formula, theory, remark, ΔVth [V]
a-SiO₂/a-HfO₂ interface with Sn–Pr oxide interlayer (cation ratio 75:25), ML-r²SCAN, a learned potential made the glass; this method failed a lab check; the HfO2 is largely crystalline, -0.182
a-SiO₂/a-HfO₂ interface with Sr–Ti oxide interlayer (cation ratio 50:50), ML-r²SCAN, a learned potential made the glass; this method failed a lab check; the HfO2 is largely crystalline, -0.628